A15 niobium metal, vacancy-mediated niobium self-diffusion, path: the easiest by ML-r2SCAN on a learned potential's paths => migration barrier 0.39 eV
barium tungstate (BaWO4) (space group No. 88), vacancy-mediated barium self-diffusion, ion charge: 2, path: the easiest by ML-r2SCAN on a learned potential's paths => migration barrier 1.54 eV
Cd8TeSe7 (space group No. 216), migration of the cadmium interstitial, ion charge: 2, path: the easiest by ML-r2SCAN on a learned potential's paths => migration barrier 0.54 eV
Y7Rh3 (space group No. 186), vacancy-mediated yttrium self-diffusion, path: the easiest by ML-r2SCAN on a learned potential's paths => migration barrier 0.57 eV
Bi6IrO12 (space group No. 11), vacancy-mediated oxygen self-diffusion, ion charge: -2, path: the easiest by ML-r2SCAN on a learned potential's paths => migration barrier 0.85 eV
V3Sc (space group No. 223), vacancy-mediated vanadium self-diffusion, path: the easiest by ML-r2SCAN on a learned potential's paths => migration barrier 0.42 eV
Ta3Ge4 (space group C2/m), Ge migration by the vacancy mechanism, path: the easiest by ML-r2SCAN on a learned potential's paths => migration barrier 0.58 eV
Sm4Zr3O12 (space group No. 2), vacancy-mediated oxygen self-diffusion, ion charge: -2, path: the easiest by ML-r2SCAN on a learned potential's paths => migration barrier 0.80 eV
Sr2AlTaO6 (space group Fm-3m), Sr migration by the vacancy mechanism, charge: 2, path: the easiest by ML-HSE06 on a learned potential's paths => migration barrier 4.25 eV
Pb4ZrSn3O12 (space group No. 107), vacancy-mediated lead self-diffusion, ion charge: 2, path: the easiest by ML-r2SCAN on a learned potential's paths => migration barrier 3.10 eV
V4O5 (space group No. 87), vacancy-mediated oxygen self-diffusion, path: the easiest by ML-r2SCAN on a learned potential's paths => migration barrier 1.72 eV
CsHgF3 (space group No. 221), vacancy-mediated cesium self-diffusion, ion charge: 1, path: the easiest by ML-r2SCAN on a learned potential's paths => migration barrier 1.27 eV
Au2Ga2Se3S (space group No. 5), vacancy-mediated gallium self-diffusion, ion charge: 1, path: the easiest by ML-HSE06 on a learned potential's paths => migration barrier 1.05 eV
La2In3BiS9 (space group No. 161), migration of the sulfur interstitial, path: the easiest by ML-r2SCAN on a learned potential's paths => migration barrier 0.59 eV
Ba2Ti2AlB14 (space group No. 123), vacancy-mediated boron self-diffusion, path: the easiest by ML-r2SCAN on a learned potential's paths => migration barrier 1.68 eV
BaCa3Ti4O12 (space group No. 107), vacancy-mediated oxygen self-diffusion, ion charge: -2, path: the easiest by ML-HSE06 on a learned potential's paths => migration barrier 0.49 eV